Approximate values from a learned model for materials that may not exist (not simulated directly)

[ML-r2SCAN meta-GGA] SrRh2O4 (P21/m): static dielectric constant = 11.1
[ML-r²SCAN with HSE06 band edges] Zn2V2O7 (C2/c), interstitial H, in the growth that favours it most (remark: further charges may be stable): formation energy with Fermi level in mid gap = -0.09 eV
[ML-r2SCAN meta-GGA] Ca2SrO3 (Pmn21): shear modulus = 62 GPa
[ML-r2SCAN meta-GGA] Y4Rh7P6 (Im-3m): plasma frequency = 2.45 eV
[ML-r2SCAN meta-GGA] Ni3Sn4/diamond(111) metal-semiconductor junction: interface energy = 3.67 J/m²
[ML-DFT (PBEsol)] Er3PSe2 (Immm): resistivity at 300 K = 19.3 μΩ cm
[ML-r²SCAN+U+rVV10] CaV4N2O16 (P1), (011) surface: surface energy = 0.32 J/m2
[ML-r²SCAN with HSE06 band edges] CO2 on Si(001) (remark: this method failed a lab check): electron barrier = 0.56 eV
[ML-HSE06 + SOC] Ga0.875In0.125P/Ga0.375In0.625As heterostructure on Al0.25Ga0.75As(001) (remark: this method failed a lab check): hole barrier from the first layer into the second = -0.55 eV
[ML-DD-RSH-CAM] Al2Mg4Te7 (P-3), Al vacancy (VAl) (remark: further charges may be stable): transition level above valence band (0/-1) = 0.77 eV
[ML-r2SCAN meta-GGA] LaYPt4 (F-43m), Pt and Y on each other's sites, charge: 0: energy to exchange two nearby atoms = 3.33 eV
[ML-r2SCAN meta-GGA] YScIn4Bi4P10 (Cmc21): shear modulus = 28.0 GPa
[ML-r²SCAN+rVV10] PtBa8O2 (C2/m): formation energy = -1.16 eV/atom
[ML-r²SCAN+rVV10 with HSE06 band edges] Fe(110)/MoO3(100) (molybdite structure) interface: electron barrier = 0.38 eV
[ML-r²SCAN+U] AlHgO2 (R-3m), at 300 K: isotopically pure lattice thermal conductivity = 27.9 W/(m K)
[ML-r²SCAN+rVV10 with HSE06 band edges] Pnnm Zr2Se(110) on P-4m2 AlGaAs2(100) [zincblende (110)] (remark: this method failed a lab check): electron barrier = 0.86 eV
[ML-r2SCAN meta-GGA] Ba3TaSi5Bi3O20 (P21): formation energy = -2.78 eV/atom
[an ML model of a dielectric-dependent hybrid + SOC] Sr0.5Pb0.5Hf0.5Ti0.5O3/PbSnO3 on SrHfO3(001) (remark: this method failed a lab check): electron barrier from the first layer into the second = -0.68 eV
[ML-r2SCAN meta-GGA] Bi3NbTa2O12 (P1): static dielectric constant = 64.2
[ML-r2SCAN meta-GGA] NbGe6 (Cmcm): resistivity at 300 K = 48 μΩ cm
[ML-r2SCAN meta-GGA] La (P63/mmc), Si at infinite dilution: heat of solution from its element = -1.04 eV
[ML-r2SCAN meta-GGA] Rh3Ni4La2 (Cmce): plasma frequency = 2.67 eV
[ML-r2SCAN meta-GGA] Na7O2I2Cl (I4/mmm): electron effective mass = 0.34 m_e
[ML-r2SCAN meta-GGA] RbLi6VO6 (R-3m): shear modulus = 52 GPa